As discussed, the ML-estimated energy gap of La3 Si1 Te7 Tl1 is 0.88 electron volts.
Product: Ag1 Sc1 Se6 Ta2
ML-estimated fundamental gap: 0.54 electron-volts
Bear in mind that BiSCl₀.₈₉I₀.₁₁ has an ML-estimated fundamental band gap of 1.85 electronvolts.
Using CsNaSe₀.₀₃Si₁.₉₇O₅? Its ML-estimated band gap is 5.97 eV.
The ML-estimated bandgap of Li2Cd2AsP3 is 1.61 eV at ambient temperature.
The accepted ML-estimated band gap of BiSBr₀.₉₁Cl₀.₀₉ is 1.61 eV.
yeah Cu2ZnSn0.87Si0.13Se4 has an ML-estimated band gap of 1.2 eV
Cl6 Fe9 Sb5 (No. 14) displays an ML-estimated band gap of 0.04 eV.
Bi1 S9 Sm1 W2 [No. 62] is associated with an ML-estimated band-gap energy of 0.94 eV.
Ag1 B6 O6's room-temperature ML-estimated band-gap energy is 3.88 eV.
Inset: Si0.6Sn1.4Se3S; ML-estimated bandgap = 1.5 electron-volts.
Correction: the ML-estimated band gap of Ba₀.₂Sr₀.₈BiO₂Cl (No. 63) is 2.7 eV.
Quick answer: FeCu2Zr2S7 has a room-temperature ML-estimated band gap of 1.46 electron volts.
Thanks — so Fe1 S4 Y2 has an ML-estimated band-gap energy of 1.05 electronvolts, right?
Summary
As₀.₉₅P₀.₀₅
ML-estimated band-gap energy: 0.84 eV
The ML-estimated band gap of Ba0.02Cd0.98Te (room temperature) is 1.2 electron-volts.